Machine-learning estimates for real and hypothetical materials

Calculations on tetragonal Y2ZnSe4 (I-4) with ML-r2SCAN yield an electronic permittivity of 7.3. With ML-r²SCAN+rVV10, we obtain for an orthorhombic ZrPtGe(100)/cubic KHgF3(100) stack (remark: this method failed a lab check) a work of separation of 4.5 J/m². Calculations on Al on Zn's site in Zn2SiO4 (I-42d) (in the growth that favours it most) with ML-r²SCAN with HSE06 band edges (remark: further charges may be stable) yield a formation energy with Fermi level in mid gap of -0.5 eV. Calculations on hexagonal Rb2TeF6 (P63mc) with ML-r2SCAN yield a mean electron mass of 2.3 m_e.